Machine-learning estimates, not calculations

{"compound": "film of cubic VRh3(110) on orthorhombic K2PtS2(011)", "method": "ML-estimated r2SCAN+rVV10", "remark": "this method failed a lab check: work of separation", "work of separation [J/m²]": 1.3}
{"compound": "P63/mcm Zr5Al3C(0001) on P-3m1 PdTe2(0001)", "method": "ML-estimated r2SCAN+rVV10", "work of separation [J/m²]": 2.5}
{"compound": "film of hexagonal HfB2(0001) on TaN(10-10) [P-6m2]", "method": "ML-estimated r2SCAN+rVV10", "work of separation [J/m²]": 4.3}
{"compound": "Pt(001)/MgO(001) interface", "method": "ML-estimated r2SCAN+rVV10", "remark": "this method failed a lab check: a work of adhesion's change between two substrates", "work of separation [J/m²]": 1.1}